Estimates for ideal, clean interfaces

Within ML-estimated r²SCAN+rVV10, the cubic CaTe (100)/cubic MgTe2 (100) interface is found to have a W_sep of 0.31 J m⁻².
the tetragonal HfO2 (001)/scheelite-type ZrGeO4 (001) interface was studied in ML-estimated r²SCAN+rVV10, where its W_sep equals 2.09 J m⁻².
La (001)/C49-structured TiSi2 (010) was studied in ML-estimated r²SCAN+rVV10 (remark: this method has passed no lab check, and failed one on pairs that react), where its W_sep equals 2.64 J m⁻².
Within ML-estimated r²SCAN+rVV10, the α-Po (100)/cubic TiIr3 (100) interface is found to have a W_sep of 2.57 J m⁻².
Cccm SrGa2Te4(110) on I41/amd YPO4(100) was studied in ML-estimated r²SCAN+rVV10, where its W_sep equals 0.6 J m⁻².
Within ML-estimated r²SCAN+rVV10, the L12 CuAu3 (110)/hexagonal LiPd (10-10) interface is found to have a W_sep of 3.01 J m⁻².
Within ML-estimated r²SCAN+rVV10, the tetragonal RbAlF4 (111)/Ruddlesden-Popper Ba2ZrS4 (001) interface is found to have a W_sep of 0.46 J m⁻².
Within ML-estimated r²SCAN+rVV10, the L12 NbRh3 (100)/tetragonal Cu2ZnSiTe4 (001) interface (remark: this method failed a lab check: work of separation) is found to have a W_sep of 2.24 J m⁻².
the hcp Er (10-11)/hexagonal ScB2 (11-20) interface was studied in ML-estimated r²SCAN+rVV10, where its W_sep equals 3.41 J m⁻².
the hexagonal Ta4AlC3 (0001)/tetragonal NbPd3 (101) interface was studied in ML-estimated r²SCAN+rVV10, where its W_sep equals 4.46 J m⁻².
the rhombohedral Pt3Te4 (0001)/zinc-blende BeTe (100) interface was studied in ML-estimated r²SCAN+rVV10 (remark: this method failed a lab check: work of separation), where its W_sep equals 0.44 J m⁻².
Within ML-estimated r²SCAN+rVV10, the orthorhombic TiSi (001)/rhombohedral BaSnF6 (11-20) interface (remark: this method failed a lab check: work of separation) is found to have a W_sep of 1 J m⁻².
Within ML-estimated r²SCAN+rVV10, the antiperovskite K3OI (110)/monoclinic InTaO4 (110) interface is found to have a W_sep of 0.76 J m⁻².
Within ML-estimated r²SCAN+rVV10, the cubic ZrMo2 (111)/tetragonal Hf2Ge (112) interface is found to have a W_sep of 5.29 J m⁻².
Within ML-estimated r²SCAN+rVV10, Fm-3m HfC(100) on Pnma Co2Si(100) is found to have a W_sep of 4.15 J m⁻².
the hexagonal InN (11-20)/fluorite ThO2 (110) interface was studied in ML-estimated r²SCAN+rVV10, where its W_sep equals 1.09 J m⁻².